Approximate values from a learned model (not first-principles results)

We ran ML-r2SCAN meta-GGA on LaTe on α-Ga2O3(0001) and found that its interface energy is -2.5 J/m².
We ran ML-r2SCAN meta-GGA on the (11-1) facet of Cd2 Se1 Te2 Zn1 [Cm, monoclinic] (from the bulk band edges) and found that its ionization potential is 5.6 eV.
When As32 Cd1 In31 [P-43m, cubic] is calculated with ML-r²SCAN, quasi-harmonic to first order, the mean linear thermal expansion at 300 K by r2SCAN is 6 10⁻⁶/K.
We ran ML-r2SCAN meta-GGA on Cu2 Hg1 S3 [Imm2, orthorhombic] and found that its shear modulus is 18 GPa.
When the (100) facet of C1 Co2 Mo3 [P4132, cubic] is calculated with ML-r2SCAN meta-GGA, the surface energy is 2.9 J/m².
We ran ML-r²SCAN with HSE06 band edges on V3Sn on GaN(0001) (remark: this method failed a lab check) and found that its electron barrier is 0.5 eV.
We ran ML-r2SCAN meta-GGA on Y6Ga2Bi [Immm] and found that its bulk modulus is 57 GPa.
We ran ML-r²SCAN+rVV10 on a rhombohedral CsICl2(01-12)/cubic Si(111) stack (remark: this method failed a lab check) and found that its work of separation is 1.6 J/m².